Learned estimates of DFT results for materials that may not exist

When CAg<sub>10</sub>AlFN<sub>2</sub>S<sub>6</sub>P<sub>2</sub> [Cmcm] is calculated with ML-r2SCAN+rVV10, the ratio of bulk modulus to shear modulus is 3.68.

We ran ML-r2SCAN+rVV10 on Ca3La5Te8 [R-3m] and found that its ratio of bulk modulus to shear modulus is 1.88.